Surrogate-model predictions for materials that may not exist (not calculations).

ML-DFT (r2SCAN) predicts that barium manganese arsenide (BaMn3As3) (P63/m) has a ΔE_f of -0.72 eV/atom. ML-r²SCAN+rVV10 gives the Al(111)–ZrO2(210) (polar orthorhombic hafnia type) interface (remark: this method failed a lab check) an interfacial work of separation of 1.19 J/m^2.